Estimates, from a fitted model

Columns: ML-estimated Debye temperature [K]; ML-estimated bulk modulus B [GPa]; ML-estimated heat conductivity [W/(m K)]
CuRuO = 330 184 13.5
Ga4Zr5 = 330 114 9.7
Co1.88Zn0.12GeO4 = 510 180 4.65
Er0.96Ti0.04Ga = 270 75 9.1
Fe0.9Co0.1Sb2S4 = 240 36.6 1.37
Mg3Sb0.995Fe0.0199Bi0.9751Te0.01 = 190 43.8 1.22
AsNbRu = 360 201 8.7
AgP3Sn2 = 270 64 2.23
indium(III) chloride (InCl3) = 170 13.4 1.69
HfNbTaTi = 190 127 16.7
Fe(AsS2)2 = 250 31.1 2.13
Y0.92Zr0.08B2C2 = 670 121 41.6
copper strontium tin selenide (SrCu2SnSe4) = 220 42.8 0.86
Ba2EuP6Ru = 270 60 1.79
FeSr1.9Eu0.1P2 = 290 52 1.94
CaHg2As2 = 190 54 1.35